# Neural-network predictions for real and hypothetical materials (not simulated directly)

We ran ML-r2SCAN+rVV10 on VAu$_{2}$Ba$_{4}$OTe$_{8}$ (013) (space group P$\bar{1}$) and found that its γ$_{surf}$ is 0.42 J/m^2.
When V$_{3}$Si$_{5}$Bi (010) (space group C2) is calculated with ML-r2SCAN+rVV10, the γ$_{surf}$ is 1.65 J/m^2.